Surrogate-model predictions for known or invented materials (not first-principles results).

tetragonal ZnAl2GeSe6 (space group P-4) by ML-r²SCAN+rVV10 → electron effective mass 0.49 m0
rhombohedral Na9EuAu5IO12 (space group R-3) by ML-DFT (r2SCAN) → electron effective mass 7.5 m0
rhombohedral Cs4InGa3As2P6 (space group R-3) by ML-DFT (r2SCAN) → electron effective mass 0.61 m0
monoclinic PuN(SeN4) (space group C2/c) by ML-DFT (r2SCAN) → electron effective mass 11.9 m0
monoclinic NiAs(VO4)2 (space group P21/m) by ML-r²SCAN+U → electron effective mass 5.8 m0
monoclinic LaNiF5 (space group C2/c) by ML-r²SCAN+U → electron effective mass 25.2 m0
cubic Ca8N4S (space group F-43m) by ML-DFT (r2SCAN) → electron effective mass 1.74 m0
Rb2PuI2Br4 (space group C2/m) by ML-r²SCAN+rVV10 → electron effective mass 14.2 m0
monoclinic Li2Sn3P3 (space group C2/m) by ML-DFT (r2SCAN) → electron effective mass 0.44 m0
monoclinic Sr2IrTaO6 (space group C2/m) by ML-DFT (r2SCAN) → electron effective mass 0.51 m0
monoclinic BaSnNb2O8 (space group C2/m) by ML-DFT (r2SCAN) → electron effective mass 1.93 m0
Cs3GaBi2 (space group Ibam) by ML-r²SCAN+rVV10 → electron effective mass 0.156 m0
RbHgGaF6 (space group C2) by ML-DFT (r2SCAN) → electron effective mass 0.78 m0
orthorhombic Ca3Tl5Re3Br3Cl24 (space group Cmcm) by ML-r²SCAN+rVV10 → electron effective mass 11.7 m0
monoclinic In2BTeSe2S (space group P21), carriers: electrons by ML-HSE06 with spin-orbit coupling where it matters, over all directions → electron effective mass 0.47 m0
triclinic C10H16N6S (space group P-1) by ML-r²SCAN+rVV10 → electron effective mass 6.0 m0